ML estimates for known or invented materials (not calculations)

## Cr2AlB (10-10) surface (P63/mmc, No. 194)
ML-BEEF-vdW, on RPBE's structures results
energy of adsorption E_ad of nitrogen at the BEEF-vdW level: -1.21 eV

## LiTlUO4 (I4mm, No. 107)
ML-r2SCAN meta-GGA results
effective hole mass: 2.19 m₀

## Hf8Mg3Ge4Sb (Pmmm, No. 47)
ML-r2SCAN meta-GGA results
modulus of rigidity (G): 63 GPa

## Sc6Co2Mn (Immm), (010) surface
ML-r2SCAN meta-GGA results
work function Φ: 3.03 eV

## carbon(111) (diamond structure) with an indium(101) overlayer
ML-r²SCAN+rVV10 results
remark: this method failed a lab check
W_sep: 0.61 J m-2

## Sr2Ga (P-43m, No. 215)
ML-r2SCAN meta-GGA results
bulk modulus B: 21.1 GPa

## Se in Pd at 750 K
ML-r2SCAN meta-GGA results
Gibbs free energy of grain boundary segregation: -0.70 eV

## RbAgYCl5 (C2/c, No. 15)
ML-r²SCAN+rVV10 results
estimated energy gap: 3.92 eV

## junction between In0.8125Ga0.1875As0.1875P0.8125 and In0.5625Al0.4375As0.4375P0.5625, strained to In0.75Al0.25As (001)
ML-HSE06 with spin–orbit coupling results
remark: this method failed a lab check
valence band offset of the first layer with respect to the second layer: 0.08 eV

## NiBaO2(O2) (Cm, No. 8)
ML-r2SCAN meta-GGA results
effective hole mass: 4.7 m₀

## Ba4Os7As6 (Im-3m, No. 229)
ML-DFT (PBEsol) results
estimated energy gap: 0.00 eV

## MgB2C2 (Cmce, No. 64), V_C center
ML-HSE06 hybrid DFT results
remark: further charges may be stable
(+/0) donor level above the valence band: 1.06 eV